- La2Fe25P12 (space group Pbam, no. 55), (211) surface: an ML model of the study of adsorption in HSE06 (starting from r²SCAN+rVV10's structures) adsorption energy E_ads of S at the HSE06 level -2.50 eV
- I4/mmm Sr4P2O(101) on P63/mmc MoTe2(0001): ML-r²SCAN+rVV10 with HSE06 band edges valence band lineup (Sr4P2O measured from MoTe2) 0.56 eV
- Mo(110) deposited on Ca-terminated CaSnO3(010) (orthorhombic perovskite structure): ML-r²SCAN+rVV10 with HSE06 band edges electron barrier height 0.07 eV
- SmWO4 (space group P-1, no. 2): ML-HSE06 hybrid DFT (remark: 4f levels left out) estimated band-gap energy 1.89 eV
- amorphous Co52B25Sr23: ML-r2SCAN meta-GGA (remark: a learned potential made the glass; the modulus is about 15% above a fully relaxed glass's) Young's modulus E 65 GPa
- Zn2OTe (space group I-42d, no. 122): ML-r2SCAN meta-GGA electronic contribution to the dielectric constant 7.70
- BiAg3O4 (space group I-42m), neutral O vacancy, O-rich: ML-r2SCAN meta-GGA formation enthalpy 0.51 eV
- CaPd2Cu (space group I4/mmm, no. 139): ML-r2SCAN meta-GGA estimated band-gap energy 0.00 eV
- orthorhombic IrSi(101)/orthorhombic LaYO3(100) interface, fit 2: ML-r²SCAN+rVV10 (remark: this method failed a lab check) W_sep 1.86 J/m²
- Na3Li3Y4O9 (space group P2/m, no. 10): ML-HSE06 hybrid DFT electronic contribution to the dielectric constant 3.15
- Nb(110) deposited on KBr(110) (rock salt structure): ML-r²SCAN+rVV10 with HSE06 band edges electron barrier height 1.28 eV
- TlAuS (space group Cmcm, no. 63): ML-HSEsol E_f -0.24 eV per atom
- SrCd15Be8O24 (space group P1): ML-r²SCANh estimated band-gap energy 2.03 eV
- Ga2Te3 bilayer: ML-r²SCAN+rVV10 (remark: this method failed a lab check) work of separation W_sep 0.256 J/m²
- Li2MgZn2Ge3P4S4 (space group P-4, no. 81): ML-HSE06 hybrid DFT estimated band-gap energy 2.46 eV
- ScIr17Ga18As35Se (space group Pm, no. 6): ML-r²SCAN+rVV10 estimated band-gap energy 0.00 eV
- Ac4IrCSeI (space group P-4): ML-r2SCAN meta-GGA compression modulus 50.7 GPa
- Rb2CaCl4 (space group I4/mmm): ML-r2SCAN meta-GGA compression modulus 20.6 GPa
- MgAg5P (space group P4/mmm, no. 123), vacancy-mediated Mg self-diffusion, path: the easiest: ML-r²SCAN on a learned potential's paths migration barrier 1.26 eV
- La3RhPd (space group R3, no. 146): ML-r2SCAN meta-GGA rigidity modulus 11.3 GPa
- interface of LaScO3 with SrZr0.75Ti0.25O3 on KTaO3(001): an ML model of a dielectric-dependent hybrid + spin-orbit coupling (remark: this method failed a lab check) valence band lineup (LaScO3 measured from SrZr0.75Ti0.25O3) 0.31 eV
- C12H11NO7 (space group P-1, no. 2): ML-r²SCAN+rVV10 compression modulus 16.7 GPa
- K6WO6 (space group R-3, no. 148), (10-11) surface: ML-r2SCAN meta-GGA ionisation energy 2.43 eV
- Na6Cd10Hg5P12 (space group Cmcm, no. 63): ML-r2SCAN meta-GGA estimated band-gap energy 0.41 eV